These calculated values have been blurred a little, so none is exact.

Estimated E(solute at interface) − E(solute in bulk Si0.5Ge0.5) for interfacial Cl_i in Si0.5Ge0.5/Si(110) (1.19×10¹⁴ per cm²) (remark: the alloy is an ordered stand-in) (approximate r²SCAN): 0.0 eV.
The approximate HSE data give the E(solute at interface) − E(solute in bulk In0.5Ga0.5P) for substitutional Si on the Ga or In site at the In0.5Ga0.5P/GaAs(001) heterointerface (1.56×10¹⁴ per cm²) as 0.11 eV.
Entry for Ge in place of Al or Ga at the interface of AlAs on GaAs(001) (0.78×10¹⁴ per cm²): approximate r²SCAN E(solute at interface) − E(solute in bulk AlAs) = about -0.01 eV.
The E(solute at interface) − E(solute in bulk GaAs) that approximate HSE assigns to interstitial F at the Al0.5Ga0.5As/GaAs(001) interface (1.56×10¹⁴ per cm²) is -0.8 eV.
Within approximate r²SCAN, the E(solute at interface) − E(solute in bulk Si0.5Ge0.5) for Pb in place of Ge or Si at the interface of Si0.5Ge0.5 on Si(110) (0.6×10¹⁴ per cm²) (remark: the alloy is an ordered stand-in) comes to about -0.1 eV.
Question: For substitutional B on the Ga or In site at the In0.25Ga0.75As/GaAs(001) heterointerface (1.56×10¹⁴ per cm²), what is the E(solute at interface) − E(solute in bulk GaAs) in approximate r²SCAN? Answer: -0.1 eV.
Approximate r²SCAN solute segregation energy ΔE_seg referenced to a bulk-like site in Ge for Si0.5Ge0.5 on Ge(001) with a substitutional In impurity (Ge or Si site) at the interface (1.55×10¹⁴ per cm²) (remark: the alloy is an ordered stand-in): 0.02 eV.
[approximate HSE] The E(solute at interface) − E(solute in bulk GaN) for O_N at the AlN/GaN(0001) interface (2.85×10¹⁴ per cm²) is 0.13 eV.
